Output of a DFT surrogate.

[ML-RPBE] AcCu2Si2 (I4/mmm), (112) surface: hydrogen adsorption energy calculated with the RPBE functional = -0.39 eV
[an ML model of the study of adsorption in HSE06 (starting from r2SCAN's structures)] Zn3Sc (R-3m, no. 166), (0001)-oriented surface: ΔE_H* (HSE06) = -0.34 eV
[ML-r²SCAN] PaKAs (P213, no. 198), (110)-oriented surface: E_ad of C using r²SCAN = 2.19 eV
[ML-RPBE] BaSrB2Ru2O8 (Cmmm, no. 65), (011)-oriented surface: hydrogen adsorption energy calculated with the RPBE functional = -0.72 eV
[an ML model of the study of adsorption in HSE06+D4 (starting from r2SCAN's structures)] GaTa4Si (P4/mcc, no. 124), (110)-oriented surface: O* adsorption energy ΔE_ads (hybrid DFT, HSE06+D4) = -2.64 eV
[ML-r²SCAN] Ag7NiSi16 (Fm-3m), (111) surface: E_ad of F using r²SCAN = -1.32 eV
[an ML model of the study of adsorption in HSE06 (starting from r2SCAN's structures)] Hf2TiPd (P4/mmm), (001) surface: ΔE_O* (HSE06) = -3.26 eV
[an ML model of the study of adsorption in HSE06 (starting from r2SCAN's structures)] Ga12Cd2MgSb12Te3 (R3m, no. 160), (0001)-oriented surface: adsorption energy E_ads of CO calculated with the HSE06 hybrid functional = -0.28 eV
[ML-r²SCAN] Cu5Ge4B2Pd5 (C2), (10-1) surface: E_ad of O using r²SCAN = -0.55 eV
[ML-RPBE] Ga3Au2Sr (P6/mmm, no. 191), (20-21)-oriented surface: hydrogen adsorption energy calculated with the RPBE functional = 0.03 eV
[ML-RPBE] Ni21Ba2B6 (C222, no. 21), (501)-oriented surface: hydrogen adsorption energy calculated with the RPBE functional = -0.61 eV
[ML-r²SCAN] Ir2Ba13 (P-1, no. 2), (011)-oriented surface: *CH3 adsorption energy ΔE from r2SCAN = 0.16 eV
[ML-RPBE] CuTiSb2 (P-3m1, no. 164), (10-10)-oriented surface: hydrogen adsorption energy calculated with the RPBE functional = -0.12 eV
[ML-r²SCAN] Os2TaSc (Fm-3m, no. 225), (110)-oriented surface: E_ad of O using r²SCAN = -2.28 eV
[ML-RPBE] ZnIr4Ge4 (P-4c2, no. 116), (104)-oriented surface: hydrogen adsorption energy calculated with the RPBE functional = -0.45 eV
[ML-RPBE] InNi2Ti2 (P4/mbm, no. 127), (110)-oriented surface: hydrogen adsorption energy calculated with the RPBE functional = -0.75 eV
[an ML model of the study of adsorption in HSE06+D4 (starting from r2SCAN's structures)] TiNb2In2 (R-3m), (0001) surface: O* adsorption energy ΔE_ads (hybrid DFT, HSE06+D4) = 0.27 eV
[ML-r²SCAN] Co5ZnTe (P4/mmm), (001) surface: *CO adsorption energy ΔE from r2SCAN = -0.82 eV
[ML-RPBE] CuSm2S (Cmcm, no. 63), (110)-oriented surface: oxygen adsorption energy calculated with the RPBE functional = -2.12 eV
[an ML model of the study of adsorption in HSE06+D4 (starting from r2SCAN's structures)] SrMo3Zr2 (P63/mmc, no. 194), (10-10)-oriented surface: H* adsorption energy ΔE_ads (hybrid DFT, HSE06+D4) = -1.14 eV
[an ML model of the study of adsorption in HSE06+D4 (starting from r2SCAN's structures)] Y2CuGa (Fm-3m), (110) surface: energy of adsorption of HCOO from the D4-corrected HSE06 hybrid functional = -3.88 eV
[ML-RPBE] AlSnTaO6 (P321), (10-10) surface: *OH adsorption energy ΔE from RPBE = 0.96 eV
[an ML model of the study of adsorption in HSE06 (starting from r2SCAN's structures)] Ag16Ga7Sr6 (I-43d, no. 220), (100)-oriented surface: ΔE_H* (HSE06) = -0.38 eV
[an ML model of the study of adsorption in HSE06+D4 (starting from r2SCAN's structures)] ZnCaSr2 (P4/mmm, no. 123), (100)-oriented surface: energy of adsorption of CO from the D4-corrected HSE06 hybrid functional = -1.65 eV